Estimates, from a fitted model

ML-estimated band gap [eV]:
CuGaS1O1 2.2
Zr2Bi2O5Se2 1.4
TaZr2Rb4Br4F13 4.1
K3O4 1.6
Na2CsP 1.0
RbLu0.9Y0.1Se2 3.2
monoclinic AlSBr7 [Pc, #7] 2.6
GaSe0.97Te0.03 2.0
Li2In2Zr0.1Ge0.9S6 3.4
Mg1.2Ba0.8BiInSe5 1.7
NiFe2O3.6N0.4 1.8
K2NaCl2O15N9 3.4
Lu4GeBi2S6O5 1.9
FeMo3Se4 0.61
Cs0.65Rb0.35GeBr3 2.5
BiOs0.51Ru0.49S 0.49